Predictions of a model fitted to DFT for known or invented materials (not simulated directly).

Compound & Space group & Case & Theory & Remark & Result \\
\hline
a-Si0.7La0.3O1.35N0.34/GaN heterojunction & - & - & ML-r²SCAN with hybrid band edges & a learned potential made the glass; this method failed a lab check & conduction band offset (insulator minus the semiconductor) 2.8 eV \\
TiCo3 & Pm-3m & Co and Ti on each other's sites, charge: 0 & ML-r2SCAN meta-GGA & - & energy required to interchange two atoms on nearby lattice sites 0.8 eV \\
In0.375Ga0.625As0.25P0.75/Si0.4375Ge0.5625 heterostructure grown on GaAs(110) & - & - & ML-HSE06+SOC & this method failed a lab check & conduction band lineup (second layer measured from the first layer) -0.2 eV \\
Ta2NbGe & P4/mmm & - & ML-r2SCAN meta-GGA & - & bulk elastic modulus 197 GPa \\
intermetallic In3AlSn2 & Cmmm, no. 65 & - & ML-r2SCAN meta-GGA & - & plasma frequency 8.9 eV \\
intermetallic LiBa2Zn & R3m, no. 160 & - & ML-r²SCAN, quasi-harmonic to first order & - & direction-averaged linear expansion coefficient αL(300 K) computed with the r2SCAN functional 23 ppm/°C \\
I4/mmm VNi3(001)/P4mm BaTiO3(100) interface & - & - & ML-r²SCAN+rVV10 with HSE06 band edges & this method failed a lab check & n-type SBH 0.2 eV \\
Ir & Fm-3m, no. 225 & single strontium impurity atom & ML-r2SCAN meta-GGA & - & solution energy relative to the elemental solute 3.5 eV \\
barium lithium scandium selenide (BaLiScSe3) & Cmcm, no. 63 & Li antisite on the Sc site (Li_Sc), at the chemical potential limit most favorable to the defect & ML-r²SCAN with HSE06 band edges & further charges may be stable & formation energy (EF = Eg/2) 0.3 eV \\
a-Ti0.7Er0.3O1.85/GaN heterojunction & - & - & ML-r²SCAN with hybrid band edges & a learned potential made the glass; this method failed a lab check; 4f levels left out & conduction band offset (insulator minus the semiconductor) 0.8 eV \\
TaB on GaN(0001) & - & - & ML-r²SCAN with HSE06 band edges & this method failed a lab check & n-type SBH 0.9 eV \\
ScMnFe6Si2Ge2 & P-62m, no. 189 & (11-21)-oriented surface & ML-r2SCAN meta-GGA & - & work function φ 4.4 eV \\
Pnma IrSi(010)/C2/m AlNbO4(110) junction & - & - & ML-r²SCAN+rVV10 & this method failed a lab check & work of separation W_sep 1.3 J/m2 \\
CrNbSe4S & P21/m, no. 11 & - & ML-r²SCAN+rVV10 & without LO-TO splitting & highest phonon wavenumber at q = 0 (without LO–TO splitting) 374 cm⁻¹ \\
intermetallic CaAgAu2 & Cmcm, no. 63 & - & ML-r2SCAN meta-GGA & - & plasma frequency 5.2 eV \\
ruthenium osmium phosphide (RuOsP8) & P-31c, no. 163 & - & ML-HSE06 hybrid DFT & - & predicted VBM–CBM gap 0.8 eV \\
Li2PoS3 & P21/c & Li on Po's site, in the growth that favours it most & ML-r²SCAN+rVV10 with HSE06 band edges & further charges may be stable & formation energy (EF = Eg/2) 0.5 eV \\
crystalline MgAlN2 on amorphous SiO2 & - & - & ML-r2SCAN meta-GGA & a learned potential made the glass & unrelaxed interfacial separation energy per unit area 2.1 J/m2 \\
LaF3 & Pnma & neutral La vacancy, La-rich & ML-r²SCAN+rVV10 & - & defect formation energy 16.4 eV \\
intermetallic Ca2RhIr3Zr4 & P-4m2, no. 115 & - & ML-r2SCAN meta-GGA & - & ΔEf -0.8 eV/atom \\
magnesium manganese selenide (MgMnSe2) & Pna21, no. 33 & (110)-oriented surface & ML-r²SCAN+rVV10 & - & IP 6.0 eV \\
silver manganese selenide (Ag2MnSe3) & C2/c, no. 15 & neutral Se vacancy (V_Se), in the selenium-rich limit & ML-r²SCAN+rVV10 & - & defect formation energy 1.1 eV \\
scandium tantalum tungsten oxide (Sc7TaW12O48) & P1, no. 1 & - & ML-r2SCAN meta-GGA & - & predicted VBM–CBM gap 0.1 eV \\
single-layer PtSe2 on a VSe2 electrode & - & - & ML-r²SCAN+rVV10 & - & unrelaxed separation energy per unit area 0.3 J/m2 \\